Estimated by a model fitted to DFT

According to estimated HSE06, Mo on Ga's site next to interstitial O in zinc-blende GaAs (F-43m) has a complex binding energy for neutral defects (positive if bound) of 0.23 eV.